Formula & Theory & Remark & Electron Schottky barrier [eV] \\
\hline
Cmc21 WP2(021) on Pmc21 AlInN2(010) [wurtzite (10-10)] & ML-r2SCAN+rVV10 with HSE06 band edges & this method failed a lab check & 0.25 \\